# Predictions of a model fitted to DFT

Task: estimate the ML-r2SCAN result for Ba₃Pd₄Al₄ in P1.
Answer: imaginary part of the dielectric constant due to interband transitions at 5 eV 4.56